Surrogate-model predictions

- Fd-3m YPt2(111) on P63/mmc Sc2O2S(0001): ML-estimated r²SCAN+rVV10 (remark: this method failed a lab check: work of separation) work of separation 1.17 J/m²